formula & space group & method & heat of formation [eV per atom] \\
\hline
Ba$_{2}$O$_{6}$Xe & Pc & ML-r2SCAN & -1.37 \\
BaSi6 & Cmcm & ML-LDA & -0.20 \\
As$_{4}$BaRh$_{10}$Sr & Immm & ML-r2SCAN & -0.55 \\
AlBaSr$_{2}$ & P4mm & ML-r2SCAN & -0.09 \\